Machine-learning estimates, not calculations

surrogate HSE predicts that a nearest-neighbor $\mathrm{B_{Si}}$–$\mathrm{N_{i}}$ pair in 3C-SiC (#216) (remark: shallow levels aren't counted) has a (+/2+) charge transition level above the VBM of 0.35 eV.
ML-HSE predicts that Al on Y's site next to B on Y's site in cubic Y2O3 (Ia-3) (remark: shallow levels aren't counted) has a (2-/0) charge transition level above the VBM of 5.15 eV.
ML-predicted HSE gives a nearest-neighbor $\mathrm{Nb_{Ce}}$–$\mathrm{Re_{Ce}}$ pair in ceria (CeO$_{2}$) (remark: shallow levels aren't counted) a (-/0) charge transition level above the VBM of 3.21 eV.
surrogate HSE predicts that a nearest-neighbor $\mathrm{Be_{i}}$–$\mathrm{C_{i}}$ pair in rutile GeO$_{2}$ (remark: shallow levels aren't counted) has a (+/2+) charge transition level above the VBM of 3.35 eV.